Estimates, from a fitted model

Columns: ML-estimated static dielectric constant; ML-estimated formation enthalpy [eV atom⁻¹]
Tm2Zn3O6 | 12.0, -2.77
Cd0.98Zn0.02As2 (I4122) | 17.3, -0.08
Ti0.2425V0.0075Te0.25Hf0.25Sn0.25O2 | 42.8, -2.47
CaTiP2O8 | 10.8, -2.96
LaFe2TaO6 | 26.5, -2.68
CaTe0.95Se0.05 | 10.8, -1.91
Ti0.25Zr0.075Hf0.175Ge0.25Sn0.25O2 | 23.2, -2.72
K2LiPO4 (Cmc21) | 6.8, -2.59
SiH22PbCl6O12 | 8.0, -1.13
Cu5P4O15 | 7.4, -1.84
B2VO4 (C2/c) | 6.7, -2.58
Ta2CuBi2O9 | 53, -2.16
Ta2W2O11 | 27.5, -2.56
KLa(CO3)2 (Pmn21) | 8.5, -2.42
Al0.91In0.09N | 9.7, -1.48
SrLa2Sm2O7 | 26.3, -3.66
Ni0.3629Cd0.0191Fe2.608O4 | 18.0, -1.65
TbSnTaO6 | 20.0, -3.01
NaGeBO4 | 6.3, -2.32
Ba2InSb0.7Nb0.3La0.036O6.054 | 22.2, -2.65
BiSbTeS2 | 122, -0.27